Estimates, from a fitted model

Columns: ML-estimated mean atomic volume [Å³]; ML-estimated shear modulus [GPa]; ML-estimated Debye temperature Θ_D [K]; ML-estimated bulk modulus B [GPa]; ML-estimated total thermal conductivity [W/m·K]
SmMn0.8Cu0.2Se2ClO6 is 15.91, 23.8, 290, 52, 1.6
Pb2Tl4N5O10 is 16.76, 10.3, 150, 26.3, 0.9
Sb8S9 is 25.3, 15.7, 210, 26.5, 1.4
TlPS2 is 25.1, 9.4, 160, 18.5, 1.1
Pr4PFO8 is 14.52, 52, 400, 123, 1.4
SnCe2O4 is 16.72, 42.6, 320, 88, 2.1
ZnN2Se3Cl4 is 25.5, 6.2, 150, 11.8, 1.1
Ni2In4La5 is 27.1, 24.3, 210, 53, 3.3
MnHfO4 is 10.53, 108, 520, 206, 4.2
Mg3PGe is 20.2, 36.8, 430, 58, 4.0
CrCdRbF6 is 15.34, 22.5, 290, 49.4, 1.6
Cr2Cs2B2O7 is 14.59, 37.3, 370, 69, 2.5
Br10Ce3Fe29Ge4 is 16.63, 34.3, 280, 67, 2.8
Pmc21 Ca2EuCuPb2O6 is 15.46, 36.2, 280, 81, 1.6
As4Br2S5 is 25.7, 9.3, 170, 13.2, 1.2
Pnma Fe2Cs3Se4 is 34.3, 8.2, 140, 17.6, 1.1
PrKC2O6 is 13.16, 27.2, 370, 59, 1.4
P21/c KH6SIN2O3 is 13.39, 7.8, 230, 14.6, 0.76
HoAl3Cl12 is 29.5, 5.5, 170, 11.4, 0.9
AuSr3 is 41.0, 7.6, 130, 20.4, 8
B4H8BrN is 10.92, 5.9, 260, 11.5, 2.1
Cr6S8Sm is 16.98, 43.9, 350, 83, 1.6
Ga3Cs3Br8 is 36.2, 5.5, 110, 11.3, 0.47
Er3O11Zr3 is 12.90, 92, 520, 172, 1.9